Estimated by a model fitted to DFT

crystal, space group, case, method, remark, result
sphalerite-type CdTe, -, nearest-neighbor pair of Si at a Te site and Ga replacing a Te atom, ML-predicted HSE06, -, neutral binding energy 0.05 eV
C, Fd-3m, Cl on C's site next to Sn on C's site, ML-estimated HSE06, -, binding energy (positive if they attract) (Fermi level at the valence band's top) 0.03 eV
HfO2, Pca21, C in place of one Hf atom paired with F substituting for O, surrogate HSE06, shallow levels aren't counted, "+2/+1 level, VBM-referenced 0.85 eV"
α-Al2O3, -, W on Al's site next to interstitial Cu, ML-HSE06, shallow levels aren't counted, ε(+2/+1) referenced to the valence band edge 4.7 eV
β-Ga2O3, -, Ag_i in the +2 charge state, surrogate r2SCAN, -, energy barrier for diffusion (excluding formation) 0.28 eV
CaF2, Fm-3m, Ca vacancy next to one Si atom in place of a host F atom, ML-predicted HSE06, shallow levels aren't counted, position of the +3/+1 level above the VBM 3.77 eV
anatase TiO2, I41/amd, complex of substitutional Mo on the Ti sublattice and interstitial K, estimated HSE06, shallow levels aren't counted, charge transition level (+3/+2) below the conduction band minimum 0.81 eV
c-Si, -, Be interstitial and interstitial C on neighbouring sites, surrogate HSE06, -, E_B (neutral) 2.11 eV
2H-MoS2, P63/mmc, Hf_Mo substitutional defect directly beside the Hf-on-Mo substitution, surrogate HSE06, -, charge-neutral pair binding energy 0.2 eV
zinc-blende SiGe, -, "nearest-neighbour pair of one I atom in place of a host Si atom and the N interstitial, an ordered alloy", ML-predicted HSE06, shallow levels aren't counted, +2/0 charge-state transition energy above the VBM 0.53 eV
bixbyite Y2O3, -, Ta substituting for Y as a nearest neighbour of the Mg_Y substitutional defect, ML-estimated HSE06, shallow levels aren't counted, ε(+1/0) − E_V 4.7 eV
monoclinic ZrO2, -, Te-on-O substitution as a nearest neighbour of the Ga-on-Zr substitution, ML-HSE06, -, binding energy (positive if they attract) (Fermi level at the host's own trapped hole's level) 2.4 eV
beta-Si3N4, -, complex of the C interstitial and the vanadium interstitial, ML-predicted HSE, -, E_bind (positive = bound) for C(i)[−2] + vanadium(i)[0] -> (C(i)–vanadium(i))[−2] 1.81 eV
4H-SiC, -, substitutional Bi on the Si sublattice diffusing with a Si vacancy with charge 0, surrogate r2SCAN, -, diffusion barrier 5.29 eV
wurtzite AlN, -, Mn on the Al sublattice and Ta on the Al sublattice on neighbouring sites, estimated HSE06, shallow levels aren't counted, thermodynamic +1/0 level above the valence band 3.92 eV
"Hf0.5Zr0.5O2 in hafnia's polar orthorhombic form, with Hf and Zr in alternate (001) planes", -, Cu at a site normally held by Hf as a nearest neighbour of one As atom in place of a host Zr atom, ML-HSE06, -, binding energy for As_Zr(+1) + Cu_Hf(0) → As_Zr–Cu_Hf(+1) 0.57 eV
alpha-GaN, -, V_N-Be_i pair, ML-HSE06, -, binding energy when E_F lies at the conduction band's bottom 2.68 eV
cubic In2O3, -, nearest-neighbour pair of B on the In sublattice and the Zr_In substitutional defect, surrogate HSE06, shallow levels aren't counted, +2/+1 level relative to the VBM 0.42 eV
hexagonal BN, -, Zr on B's site next to interstitial Li, ML-predicted HSE06, shallow levels aren't counted, +2/+1 ionization level above the VBM 2.35 eV
Cu2O, -, "interstitially diffusing Ti, q = 0, cuprite", ML-r2SCAN, -, hopping barrier for long-range diffusion 0.87 eV
hexagonal La2O3, -, C at a site normally held by La and the Mo_La substitutional defect side by side, surrogate HSE06, -, binding energy with the Fermi level at the conduction band's bottom -0.28 eV
AlAs, -, "Se_As-V_As pair in the -2 charge state, zinc-blende", ML-estimated r2SCAN, -, rate-limiting migration barrier 2.95 eV
W, -, "Sr_W + V_W complex, bcc", ML-predicted r2SCAN, -, rate-limiting migration barrier 2.2 eV
zincite (ZnO), -, complex of a fluorine atom occupying an oxygen site and gallium substituting for oxygen, ML-predicted HSE06, shallow levels aren't counted, transition level for +4/+2 relative to the VBM 0.53 eV